Rough figures, taken from calculations and perturbed at random.

For Sc_Hf–N_O in monoclinic HfO2 (#14), the approximate r²SCAN lowest energy found relative to the nearest pair (charge -2, 4.49 Å apart) is about -0.18 eV.
For AlOCl on Mo0.25W0.75S2 (remark: this method failed a lab check: barrier for holes), we find the approximate r2SCAN+rVV10 with HSE06 band edges hole barrier from the lower sheet into the upper to be 3.2 eV.
In this work, the transition level above valence band (+2/+1) for Ti_In–Mg_In in bixbyite In2O3 (remark: the host may rearrange around Mg_In–Ti_In(+2)) at the approximate HSE level is about 0.21 eV.
For a system consisting of In in place of Ge or Si at the interface of Si0.5Ge0.5 on Ge(001) (0.78×10¹⁴ per cm²) (remark: the alloy is an ordered stand-in), the approximate r²SCAN segregation energy (from the interior of Si0.5Ge0.5) is about -0.14 eV.
The table lists the approximate r2SCAN with HSE06 band edges hole barrier for the ScPd–Ge(110) interface (remark: this method failed its lab check) as about 0.04 eV.
According to approximate r²SCAN, the segregation energy per defect for a Σ27(115) copper grain boundary (second variant) with sulfur occupying interstice 3 equals 0.0 eV.
The short answer is that the approximate r2SCAN+rVV10 with HSE06 band edges conduction offset (film less substrate) for the Ca3GeO(121)/AlGaAs2(100) [zincblende (110)] heterointerface is about -0.19 eV.
As for the S-doped Mo Σ13(510) GB (interstitial site 1), the segregation energy per defect with approximate LDA (VASP, on a learned potential's structure) comes out at -2.3 eV.
Note on Hf on La's site next to Si on La's site in hexagonal La2O3 (P-3m1) (remark: the host may rearrange around Hf_La–Si_La(0); a level of Hf_La(0) may be missing): binding energy (positive if they attract) (between neutral defects) with approximate HSE is about 1.13 eV.
Q: What is the approximate HSE06 + SOC segregation energy from the bulk for a-Pt0.50Si0.50/Si interface model 3 with Sb_Si in plane 4 (site 1, 4 Si in the first shell)? A: about -0.7 eV.
The approximate HSE value of the binding energy (positive if they attract) (between neutral defects) for P_Si–P_Si in 4H-SiC is about -0.18 eV.
